Estimates, from a fitted model

For each compound: ML-estimated work function [electron-volts]; ML-estimated Young's modulus [GPa]; ML-estimated melting temperature [kelvin]; ML-estimated Debye θ [K]
MnGe2: 4.46 151 1000 390
CeTaGeB6: 3.82 353 2600 597
Cd0.68Mn0.32Te: 4.78 35.2 1200 158
SbTeCl: 5.17 30.8 670 163
LaGeTe: 4.30 88 1600 243
BaCoSeCl: 3.86 53 1200 223
Os0.95Fe0.05: 5.16 621 3000 460
InTeCl: 5.05 26.3 810 149
B2Te3: 4.73 37.6 880 188
Na3O: 2.91 21.4 820 287
Rb2SeBr6: 5.17 19.9 880 138
rhombohedral CdHg3C6Cl2Se6N6 (R3c): 5.17 16.7 530 133
Rh0.4O0.212Sn0.188In0.2Te: 4.83 54 1000 172
SnH6S4: 4.69 16.4 470 207
Ca4Al2CoPd4: 2.96 82 1200 261
Al6Ca7: 3.09 59 1100 367
AuSbO2: 5.40 56 1000 198
ErTeBr: 4.82 36.8 1500 160
Eu4Ge3: 2.88 62 1400 204
Ba0.9Gd0.1: 2.51 14.7 960 108
Fm-3m ZrC0.6825N0.2275: 3.30 418 3500 672
ErNbO4: 4.80 173 2100 432
GdH6: 4.25 70 700 406
Mo0.02Hf0.98: 4.04 139 2300 238
KFeAs: 2.15 52 1200 242
orthorhombic Sn2HN3 (Cmc21): 4.90 145 1300 412
NiHgC4O4Ta4: 4.34 241 1900 372
ZrGe: 3.88 192 2300 416
Ce5Si3: 2.62 74 1600 222
ErLuAg2Ge2: 3.84 135 1600 296
SnH5CN2Cl3: 5.00 14.9 450 200
LiB6: 4.06 312 2000 1141